Estimated by a model fitted to DFT

Formula; Method; Remark; Work of separation [J/m²]
film of AuZn(110) [Pm-3m] on zirconium dihydride (101) [I4/mmm]; surrogate r2SCAN+rVV10; -; 2.09
film of lutetium(10-11) [P63/mmc] on cobalt disilicide (111) [Fm-3m]; surrogate r2SCAN+rVV10; -; 3.85
I4/mmm Ba3In2O6(001) on P-43n Ag3PO4(100); surrogate r2SCAN+rVV10; -; 1.06
film of scandium antimonide (100) [Fm-3m] on erbium arsenide (100) [Fm-3m]; surrogate r2SCAN+rVV10; -; 1.53
Sn(100) on TiSi(110) (FeB structure); surrogate r2SCAN+rVV10; this method has passed no lab check, and failed one on pairs that react; 1.59
film of zinc(0001) [P63/mmc] on ZrMo2(110) [Fd-3m]; surrogate r2SCAN+rVV10; -; 3.35
film of Pt3Si(11-1) [C2/m] on lanthanum oxyfluoride (001) [P4/nmm]; surrogate r2SCAN+rVV10; this method failed a lab check: work of separation; 0.88
film of copper(110) [Fm-3m] on zinc orthostannate (001) [Imma] [spinel (100)]; surrogate r2SCAN+rVV10; this method failed a lab check: work of separation; 1.8
film of rhodium monotelluride (10-10) [P63/mmc] on strontium zinc oxide (001) [Pnma]; surrogate r2SCAN+rVV10; this method failed a lab check: work of separation; 0.75
film of silver(100) [Fm-3m] on lanthanum lutetium oxide (100) [Pnma]; surrogate r2SCAN+rVV10; this method failed a lab check: work of separation; 1
P-421m AgYTe2(101) on P63/mmc LaSeF(0001); surrogate r2SCAN+rVV10; -; 1.08
film of Pd4Se(100) [P-421c] on osmium(10-11) [P63/mmc]; surrogate r2SCAN+rVV10; -; 4.62
film of germanium(111) [Fd-3m] on CaZn2P2(0001) [P-3m1]; surrogate r2SCAN+rVV10; -; 1.33
P63/mmc ScTe(10-13) on P6/mmm YGa2(0001); surrogate r2SCAN+rVV10; -; 1.77
film of strontium metaantimonate (11-20) [P-31m] on Ge2As2Te5(0001) [P-3m1]; surrogate r2SCAN+rVV10; -; 0.38
film of Cu2ZnSiTe4(001) [I-42m] on tin(IV) fluoride (001) [I4/mmm]; surrogate r2SCAN+rVV10; -; 0.45
film of platinum digermanide (101) [Pnnm] on cobalt disilicide (111) [Fm-3m]; surrogate r2SCAN+rVV10; -; 2.38
Pm-3m Pd3Sn(100) on Pbca ZnAs(010); surrogate r2SCAN+rVV10; this method failed a lab check: work of separation; 2.46
film of neodymium antimonide (100) [Fm-3m] on tungsten(100) [Im-3m]; surrogate r2SCAN+rVV10; -; 3.02
film of Y3Ge5(011) [Fdd2] on zirconium dihydride (101) [I4/mmm]; surrogate r2SCAN+rVV10; -; 1.97
interface between CuAu(101) and tantalum pentoxide (100); surrogate r2SCAN+rVV10; this method failed a lab check: a work of adhesion's change between two substrates; 0.82
film of niobium gallium carbide (0001) [P63/mmc] on Rb2PtC2(10-10) [P-3m1]; surrogate r2SCAN+rVV10; this method failed a lab check: work of separation; 0.52
P213 CoSi(100) on Fm-3m YN(100); surrogate r2SCAN+rVV10; this method failed a lab check: work of separation; 1.58
film of hafnium dihydride (101) [I4/mmm] on zinc oxide (10-10) [P63mc]; surrogate r2SCAN+rVV10; this method failed a lab check: work of separation; 2.07
film of Nb4AlC3(0001) [P63/mmc] on chromium aluminum carbide (0001) [P63/mmc]; surrogate r2SCAN+rVV10; -; 5.22
film of tungsten(110) [Im-3m] on ErMg(100) [Pm-3m]; surrogate r2SCAN+rVV10; -; 3.26
film of tantalum disilicide (10-10) [P6422] on LaMg(110) [Pm-3m]; surrogate r2SCAN+rVV10; -; 2.95
film of hafnium ditelluride (0001) [P-3m1] on terbium nitride (100) [Fm-3m]; surrogate r2SCAN+rVV10; this method failed a lab check: work of separation; 0.52
Pm-3m MgAu(100) on Pm-3m UO3(100); surrogate r2SCAN+rVV10; this method failed a lab check: work of separation; 2.38
P63mc AlN(0001)A on P63/m Ba4Ta2O9(0001); surrogate r2SCAN+rVV10; -; 1.5
Pm-3m RbGeI3(100) on Fm-3m PbS(100); surrogate r2SCAN+rVV10; -; 0.26
film of vanadium nitride (100) [Fm-3m] on titanium monoxide (20-1) [C2/m]; surrogate r2SCAN+rVV10; -; 3.59